Surrogate-model predictions

At the ML-estimated r2SCAN level, the +3 state of interstitially diffusing Br in YOF (R-3m) (rhombohedral) shows a migration barrier of 1.66 eV.
At the surrogate r2SCAN level, Zr migration by the interstitial mechanism in GaAs (F-43m) (zinc-blende, charge +4) shows a rate-limiting migration barrier of 2.28 eV.
At the ML-HSE06 level, iron migration by the vacancy mechanism in ZnSe (F-43m) (zinc-blende, on Zn's site, paired with a vacancy of Zn, charge -3) shows an energy barrier for diffusion (excluding formation) of 1.26 eV.
At the ML-predicted HSE06 level, interstitial As atoms in the +5 charge state in ZrO2 (tetragonal) shows a migration barrier of 2.72 eV.
At the surrogate r2SCAN level, Ti migration by the vacancy mechanism in SiC (P63mc) (4H, on Si's site, paired with a vacancy of Si, charge +1) shows a kinetic barrier to long-range diffusion of 5.58 eV.
According to ML-predicted HSE06, the interstitial Si atom in the +2 charge state in HfO2 (monoclinic) has a kinetic barrier to long-range diffusion of 2.77 eV.
According to ML-predicted r2SCAN meta-GGA, vanadium hopping between interstitial positions in tetragonal GeO$_2$ (P4$_2$/mnm) (rutile, 2+ charge state) has a migration barrier of 1.25 eV.
According to ML-predicted r2SCAN, mobile interstitial Re [+2] in CaF2 (fluorite-type) has a kinetic barrier to long-range diffusion of 2.33 eV.